Note: every value here is a machine-learned estimate of the named method's result; none was calculated or measured. Some random noise has been added.

If you need the separation energy per unit area (after relaxation, impurity kept on the side that minimizes the energy) for Sr(001)/rock salt-structured TiC(001) with 2.50 ML of Mg between film and substrate (remark: this method has passed no lab check, and failed one on pairs that react), surrogate r²SCAN+rVV10 gives 1.1 J m-2.
For the work of separation of the Cu(001)/anti-anatase-structured Mo2N(001) interface after the addition of a sheet density of 8.9e14 Mg atoms per cm² (remark: not checked against measurements), surrogate DFT-r2SCAN yields 2.1 J m-2.
The surrogate r²SCAN+rVV10 functional places the film-substrate work of separation (including relaxation, with the impurity remaining on the surface where it is more stable) for the interface between Sb(0001) and rock salt-structured NaCl(001) containing B at a dose of 8.1e14 cm^-2 (remark: this method failed a lab check: a work of adhesion's change between two substrates) at 0.01 J m-2.
The entry for the Na(110)/TiO2-terminated cubic perovskite-structured SrTiO3(001) junction incorporating H at a coverage of 1.44 ML (remark: this method failed a lab check: a work of adhesion's change between two substrates) records the surrogate r²SCAN+rVV10 work of separation after relaxation as 1.13 J m-2.
For RuAl(110) deposited over an amount of F equivalent to 0.44 ML on rhombohedral MoB2-structured MoB2(10-14) (remark: not checked against measurements), the relaxed separation energy per unit area expected from surrogate DFT-r2SCAN is about 1.1 J m-2.
For reference, the surrogate r²SCAN+rVV10 relaxed film-substrate work of separation for the W(110)/fluorite-structured ThO2(111) interface with 2.8 atoms of H per square nanometre (remark: this method failed a lab check: a work of adhesion's change between two substrates) is 1.4 J m-2.
Our surrogate r²SCAN+rVV10 estimate of the relaxed adhesion energy (work per area to split the interface, minimized over which surface keeps the impurity) for the In(101)/rutile-structured MgF2(110) stack with F impurities at 1.0e15 cm⁻² between the layers (remark: this method failed a lab check: a work of adhesion's change between two substrates) is about 1.01 J m-2.
The relaxed separation work (lower of the values for leaving the impurity on the film or on the substrate) obtained with surrogate DFT-r2SCAN for an interface holding B at an areal density of 5.7 nm^-2 between Al3Sc(111) and FeB-structured HfSi(210) (remark: not checked against measurements) is 2.4 J m-2.
[surrogate DFT-r2SCAN] The separation energy per unit area (after relaxation, impurity kept on the side that minimizes the energy) for a film of Al(111) on C49-structured HfSi2(101) with H at a dose of 1.3e15 cm^-2 at the interface (remark: not checked against measurements) is 0.81 J m-2.
Our surrogate DFT-r2SCAN estimate of the relaxed separation energy per unit area for the W(110)/Fe2P-structured Pd2Si(0001) junction incorporating O at 0.73 monolayer coverage (remark: not checked against measurements) is 0.9 J m-2.
Within the surrogate DFT-r2SCAN approximation, the relaxed separation work for the TiN(001)-on-C-terminated ζ-Fe2N-structured W2C(110) interface carrying 6.3e14 C atoms per square centimetre (remark: not checked against measurements) takes the value 1.2 J m-2.
The entry for CuAl2-structured W2B(101) coated with Sb(0001), with N impurities at 1.1e15 cm⁻² at the boundary (remark: not checked against measurements) records the surrogate DFT-r2SCAN relaxed separation energy per unit area as about 0.1 J m-2.
Question: For the Cu(111)/aluminium diboride-structured MgB2(10-11) junction incorporating 8.9e14 atoms/cm² of Mn (remark: not checked against measurements), what is the film-substrate work of separation (including relaxation, with the impurity remaining on the surface where it is more stable) in surrogate DFT-r2SCAN? Answer: 2.99 J m-2.
For the relaxed work of separation (cost per unit area of detaching the film, with the impurity on the more favourable face) of a film of Ag(111) on orthorhombic perovskite-structured LaInO3(010) with O at 0.43 monolayer coverage at the interface (remark: not checked against measurements), surrogate DFT-r2SCAN yields 1.6 J m-2.
Within surrogate DFT-r2SCAN, the film-substrate work of separation (including relaxation, with the impurity remaining on the surface where it is more stable) for the Zn(0001)/ζ-Fe2N-structured W2C(101) junction incorporating 5.9 atoms/nm² of Mg (remark: not checked against measurements) comes to 1.8 J m-2.
We consider a film of In(101) on anti-CdI2-structured Ta2C(0001) with 9.3 atoms of Mn per square nanometre at the interface (remark: this method has passed no lab check, and failed one on pairs that react), for which the surrogate r²SCAN+rVV10 relaxed interfacial work of separation is 3.5 J m-2.
For Bi(0001) bonded to BaO-terminated cubic perovskite-structured BaTiO3(001) with F at a dose of 6.3e14 cm^-2 in between (remark: this method failed a lab check: a work of adhesion's change between two substrates), surrogate r²SCAN+rVV10 gives the relaxed separation work (lower of the values for leaving the impurity on the film or on the substrate) as about 1.04 J m-2.
